Properties predicted by machine learning:

Ti₂AlN(0001) with a ScAl₃(100) overlayer by ML-r²SCAN+rVV10 (remark: this method failed a lab check) → work per unit area to separate the interface into two free surfaces 4.12 J/m2
NaI(100) with an Ar(110) overlayer by ML-r²SCAN+rVV10 (remark: this method failed a lab check) → work per unit area to separate the interface into two free surfaces 0.12 J/m2
Pnnm FeP2(101) on Fd-3m C(110) by ML-r²SCAN+rVV10 (remark: this method failed a lab check) → work per unit area to separate the interface into two free surfaces 3.99 J/m2
P4/nmm LaSF(001) on F-43m CdTe(100) by ML-r²SCAN+rVV10 (remark: this method failed a lab check) → work per unit area to separate the interface into two free surfaces 0.39 J/m2
ZnSe(110) with a bcc W(110) overlayer by ML-r²SCAN+rVV10 (remark: this method failed a lab check) → work per unit area to separate the interface into two free surfaces 2.08 J/m2
P-31m PbSb2O6(10-11) on P213 RuGe(100) by ML-r²SCAN+rVV10 (remark: this method failed a lab check) → work per unit area to separate the interface into two free surfaces 1.51 J/m2
Immm Rb2PtS2(011) on Fm-3m Ag(110) by ML-r²SCAN+rVV10 (remark: this method failed a lab check) → work per unit area to separate the interface into two free surfaces 0.77 J/m2
Ti₈C₅(011̄2) with a Sr₂NI(101̄4) overlayer by ML-r²SCAN+rVV10 (remark: this method failed a lab check) → work per unit area to separate the interface into two free surfaces 1.54 J/m2
PdAs₂(100) with an Ir₃Si(001) overlayer by ML-r²SCAN+rVV10 (remark: this method failed a lab check) → work per unit area to separate the interface into two free surfaces 3.32 J/m2
MgF₂(100) with a NbP(001) overlayer by ML-r²SCAN+rVV10 (remark: this method failed a lab check) → work per unit area to separate the interface into two free surfaces 1.11 J/m2
NaF(100) with a VTc(110) overlayer by ML-r²SCAN+rVV10 (remark: this method failed a lab check) → work per unit area to separate the interface into two free surfaces 0.48 J/m2
Zn₃Mo₂O₉(001) with a ZnTe(110) overlayer by ML-r²SCAN+rVV10 (remark: this method failed a lab check) → work per unit area to separate the interface into two free surfaces 0.47 J/m2